These calculated values have been blurred a little, so none is exact

Compound; Symmetry; System; Method; Remark; Result
bixbyite In2O3; -; Zr_In–Hf_In complex; approximate HSE06; -; pairing energy (neutral defects, energy released on pairing) -0.23 eV
α-quartz SiO2; P3_221, trigonal; Vac_O–As_Si complex; approximate HSE06; "the host may rearrange around As_Si–v_O(+2); As_Si–v_O(+2) may not be converged"; pairing energy (As_Si^+ + Vac_O^+ ⇌ (As_Si–Vac_O)^2+, energy released on pairing) 1.49 eV
4H-SiC; P6_3mc, hexagonal; Vac_C–As_Si complex; approximate HSE06; -; pairing energy (As_Si^+ + Vac_C^+ ⇌ (As_Si–Vac_C)^2+, energy released on pairing) 0.4 eV
GaN; -; F_i–Si_Ga complex; approximate HSE06; F_i can rearrange into a lower defect; pairing energy (Fermi energy at mid-gap, energy released on pairing) 0.27 eV
Si; -; F_i–B_Si complex; approximate HSE06; -; pairing energy (Fermi energy at the valence band edge, energy released on pairing) 0.78 eV
h-BN; -; N_B–C_B complex; approximate HSE06; -; pairing energy (neutral defects, energy released on pairing) 0.85 eV
HfO2; Pca21; Mg on Hf's site next to Si on Hf's site; approximate HSE06; -; pairing energy (Mg_Hf^2- + Si_Hf^0 ⇌ (Mg_Hf–Si_Hf)^2-, energy released on pairing) 0.41 eV